Within ML-r2SCAN, Ag4NiPa [No. 63] is found to have a plasma frequency of 3.19 eV.

Within ML-r2SCAN, ZnAuZr2 [No. 146] is found to have a plasma frequency of 2.44 eV.

Mo3Ti8Tb4 [No. 139] was studied in ML-r2SCAN, where its plasma frequency equals 2.15 eV.

Hf3Pb [Pm-3n] was studied in ML-r2SCAN, where its plasma frequency equals 3.72 eV.

PdAlSe [R3m] was studied in ML-r²SCAN+rVV10, where its plasma frequency equals 3.00 eV.

BaLa3In6Sb2Au4 [No. 166] was studied in ML-r2SCAN, where its plasma frequency equals 2.83 eV.

MoFe2Ga2La [No. 194] was studied in ML-r2SCAN, where its plasma frequency equals 2.43 eV.

Ga2Cu2Dy [No. 129] was studied in ML-r2SCAN, where its plasma frequency equals 5.84 eV.

PdSc2GeSi [No. 12] was studied in ML-r2SCAN, where its plasma frequency equals 2.60 eV.

Within ML-r2SCAN, eta-carbide Mn3Mo3C is found to have a plasma frequency of 1.62 eV.

CuCo5Si4 [No. 123] was studied in ML-r2SCAN, where its plasma frequency equals 4.15 eV.

Sr2La2Mn4RuC8 [R-3m] was studied in ML-r2SCAN, where its plasma frequency equals 1.71 eV.

Within ML-r2SCAN, Ga3Zn2Ag2 [No. 12] is found to have a plasma frequency of 7.30 eV.

PtRu3Pd2V2 [No. 6] was studied in ML-r2SCAN, where its plasma frequency equals 3.80 eV.

La2Zr [No. 63] was studied in ML-r2SCAN, where its plasma frequency equals 3.36 eV.

Within ML-r²SCAN+rVV10, SeGeBi [No. 63] is found to have a plasma frequency of 4.67 eV.